cubic TiNiSn(110) with a hexagonal PdTe(10-11) overlayer; ML-r2SCAN+rVV10 with HSE06 band edges (remark: this method failed a lab check); electron barrier 0.08 eV
cubic LiCl(100) with a β′-NbRu(101) overlayer; ML-r2SCAN+rVV10 with HSE06 band edges (remark: this method failed a lab check); electron barrier 3.13 eV
Ca0.5Sr0.5SnO3/Ba0.5Sr0.5Hf0.25Ti0.75O3 on a (001) PrScO3 substrate; an ML model of a dielectric-dependent hybrid + SOC (remark: this method failed a lab check); electron barrier from the first layer into the second -0.21 eV
ruthenium (Ru) in #194, dilute Ti impurity; ML-DFT (r2SCAN); heat of solution from its element -1.09 eV
γ-Li3PO4(110)/SiO2(101) [P42/mnm] heterojunction; ML-r2SCAN+rVV10 with HSE06 band edges; valence offset (film less substrate) 0.00 eV
NaYCu in #63; ML-r2SCAN, quasi-harmonic to first order; mean linear thermal expansion at 300 K by r2SCAN 25.0 10⁻⁶/K
ScSi3Ni3Fe9 in #123, neutral Ni monovacancy (VNi), at the Ni-rich extreme; ML-DFT (r2SCAN); defect formation energy 1.42 eV
LaGaO3/PbTi0.75Sn0.25O3 on a (001) LSAT substrate; an ML model of a dielectric-dependent hybrid + SOC (remark: this method failed a lab check); hole barrier from the first layer into the second -1.25 eV
CaAl(101) surface in #62; ML-DFT (r2SCAN); adsorption energy of CO by r2SCAN -1.66 eV
amorphous Zn33.2In6.4Sn5.9O54.5; ML-r2SCAN+rVV10 (remark: a learned potential made the glass); density 6.02 g/cm³
SrAl2O(BO3)2 in #155; ML-DFT (r2SCAN) (remark: without LO-TO splitting); top optical phonon 1316 cm⁻¹
Nd3NSe3 in #62; ML-hybrid DFT (HSE06) (remark: 4f levels left out); predicted band gap 1.79 eV